Learned estimates of DFT results for real and hypothetical materials (not calculations).

a-SiO$_2$/a-HfO$_2$ interface with Nd–Lu oxide interlayer (cation ratio 75:25) / ML-DFT-r2SCAN (remark: a learned potential made the glass; this method failed a lab check; the HfO2 is largely crystalline) / V$_t$ shift -0.497 V
ThNbC$_2$ [#62] / ML-r2SCAN+rVV10, quasi-harmonic to first order / mean linear thermal expansion coefficient at 300 K from r2SCAN 5.8 ppm/°C
platinum (Pt) [#225], dilute Sn impurity / ML-DFT-r2SCAN / solution energy relative to the elemental solute -1.45 eV
KTa$_{0.5}$Nb$_{0.5}$O$_3$/SrHfO$_3$ interface, coherently strained to (001)-oriented Ba$_{0.5}$Pb$_{0.5}$TiO$_3$ / an ML model of a dielectric-dependent hybrid + spin-orbit coupling (remark: this method failed a lab check) / conduction band offset (second layer relative to the first layer) 2.80 eV
K$_7$CuSi$_8$ [#205] / ML-DFT-PBEsol / estimated band gap 1.43 eV
BaGeAs$_2$ [#122] / ML-DFT-r2SCAN / clamped-ion permittivity ε$_∞$ computed with the r2SCAN functional 11.4
Fr$_2$TlCrF$_6$ [#176], Vac$_{\mathrm{Cr}}^{0}$, Cr-rich conditions / ML-DFT-r2SCAN / defect formation energy 8.69 eV
Ag alloyed with Mn (T = 550 K) / ML-DFT-r2SCAN / ΔG$_{seg}$ at grain boundaries -0.01 eV
(01$\bar{1}$4) SrGa$_2$Cl$_2$ surface [#164] / ML-DFT-r2SCAN / vacuum work function 3.46 eV
Cu(111) on LaScO3(010) (orthorhombic perovskite structure) / ML-r2SCAN+rVV10 (remark: this method failed a lab check) / W$_{sep}$ 1.24 J m⁻²
EuHI$_2$ [#160] / ML-r2SCAN+rVV10 / electron effective mass m* 3.5 mₑ
amorphous Ge75Al19Sn6 oxide / ML-r2SCAN+rVV10 (remark: a learned potential made the glass) / ΔE$_f$ -1.94 eV/atom